Estimated by a model fitted to DFT

According to surrogate r²SCAN+rVV10, a hexagonal Mg(10-10)/cementite-type Cr3C(001) stack has a work of separation of 3.14 J/m². At the surrogate r²SCAN+rVV10 level, the TiN(001)–LaB6(111) interface (remark: this method has passed no lab check, and failed one on pairs that react) shows a work of separation of 0.96 J/m². According to surrogate r²SCAN+rVV10, an orthorhombic MgSiN2(010)/scheelite-type CaWO4(001) stack has a work of separation of 2.05 J/m². According to surrogate r²SCAN+rVV10, a hexagonal ScB2(0001)/cubic TaN(100) stack has a work of separation of 4.62 J/m². At the surrogate r²SCAN+rVV10 level, a tetragonal Zr2Ni(110)/cubic Rb2Te(111) stack (remark: this method failed a lab check: work of separation) shows a work of separation of 0.67 J/m². At the surrogate r²SCAN+rVV10 level, an orthorhombic IrGe(011)/body-centered cubic Nb(110) stack shows a work of separation of 4.11 J/m². According to surrogate r²SCAN+rVV10, a hexagonal WB2(0001)/NaCl-type TbAs(100) stack has a work of separation of 2.9 J/m². At the surrogate r²SCAN+rVV10 level, P42/mnm V8N(100) on P63/mmc WSe2(0001) (remark: this method failed a lab check: work of separation) shows a work of separation of 1.52 J/m². According to surrogate r²SCAN+rVV10, I-42m Cu2HgGeS4(110) on R3m KBrO3(11-20) has a work of separation of 0.48 J/m². According to surrogate r²SCAN+rVV10, an orthorhombic PdSe2(001)/orthorhombic Al4CO4(010) stack has a work of separation of 0.27 J/m². At the surrogate r²SCAN+rVV10 level, an orthorhombic Y4C5(110)/body-centered cubic Li(100) stack shows a work of separation of 1.42 J/m². At the surrogate r²SCAN+rVV10 level, F-43m AgI(110) on Pnma GeSe(001) shows a work of separation of 0.24 J/m². At the surrogate r²SCAN+rVV10 level, a rhombohedral ScCl3(0001)/hexagonal LiO(0001) stack shows a work of separation of 0.3 J/m². According to surrogate r²SCAN+rVV10, a tetragonal InPS4(100)/tetragonal GeO2(100) stack has a work of separation of 0.23 J/m². According to surrogate r²SCAN+rVV10, an orthorhombic InGaN2(100) [wurtzite (11-20)]/chalcopyrite MgGeAs2(100) stack has a work of separation of 1.78 J/m². At the surrogate r²SCAN+rVV10 level, a tetragonal MoO2(100)/TaN(11-20) (P-62m) stack shows a work of separation of 0.64 J/m².